Learned estimates of DFT results for possibly hypothetical materials:

Calculations on SrCoIr2Pt3O7 [Cmmm] with ML-r2SCAN yield a unscreened plasma energy of free electrons of 2.75 eV.

With ML-r2SCAN, we obtain for hexagonal HfZr2Cu6 [P6/mmm] a unscreened plasma energy of free electrons of 4.44 eV.

With ML-r2SCAN, we obtain for tetragonal SrV2Cu2Ag [P-4] a unscreened plasma energy of free electrons of 2.37 eV.

Calculations on tetragonal Zn2GaAl2 [I4/mmm] with ML-r2SCAN yield a unscreened plasma energy of free electrons of 9.16 eV.

With ML-r2SCAN, we obtain for orthorhombic Ti5Mn2GeBiAs7 [Amm2] a unscreened plasma energy of free electrons of 2.69 eV.

Calculations on hexagonal Ba2Rh7Al12 [P-6] with ML-r2SCAN yield a unscreened plasma energy of free electrons of 2.96 eV.

Calculations on orthorhombic Zr12Ta2Ru12C21 [Pnma] with ML-r2SCAN yield a unscreened plasma energy of free electrons of 2.17 eV.

With ML-r2SCAN, we obtain for Mg4Al9Co2Cu2Ir [P-62m] a unscreened plasma energy of free electrons of 4.00 eV.

Calculations on Ca2Rh3PtSn4 [F222] with ML-r2SCAN yield a unscreened plasma energy of free electrons of 3.38 eV.

Calculations on orthorhombic La3Cu11 [Immm] with ML-r2SCAN yield a unscreened plasma energy of free electrons of 3.53 eV.

With ML-r2SCAN, we obtain for orthorhombic SrZn4GaCu9Si3Au2 [Cmm2] a unscreened plasma energy of free electrons of 4.69 eV.

With ML-r2SCAN, we obtain for triclinic Ir2Pd15Au2 [P1] a unscreened plasma energy of free electrons of 3.54 eV.

Calculations on monoclinic Zr3Cu5ZnIn [P2/c] with ML-r2SCAN yield a unscreened plasma energy of free electrons of 2.95 eV.

With ML-r2SCAN, we obtain for cubic MgNi4Al [F-43m] a unscreened plasma energy of free electrons of 4.70 eV.

Calculations on orthorhombic Sc35Ge9Pd14Ru3 [Fdd2] with ML-r2SCAN yield a unscreened plasma energy of free electrons of 1.43 eV.

Calculations on tetragonal Ge2NiAu4 [I4/mmm] with ML-r2SCAN yield a unscreened plasma energy of free electrons of 5.44 eV.